ordered MgTe0.5Se0.5 (R3m), Al at the Mg position (Al_Mg) by an ML model of the study of a defect (r2SCAN+rVV10, against HSE06's band edges, with one trapped carrier's self-interaction removed) (remark: further charges may be stable) → E_f(defect) at E_F = (E_V + E_C)/2 for the most favorable chemical potentials -0.14 eV
Li2VF6 (R-3), F vacancy, in the growth that favours it most by ML-r2SCAN+rVV10 with HSE06 band edges (remark: further charges may be stable) → formation energy (E_F = E_g/2) 0.56 eV